Machine-learning estimates for possibly hypothetical materials (not calculations).

ML-HSE06 + spin-orbit coupling run on Zn0.125Mg0.875S0.6875Se0.3125/GaAs0.0625Sb0.9375 on MgS(001) finished: predicted band gap E_g of GaAs0.0625Sb0.9375 = 0.58 eV
ML-r2SCAN meta-GGA run on monoclinic Ca4AlO (No. 13) finished: imaginary dielectric function ε_2 (interband only) at 2 eV = 10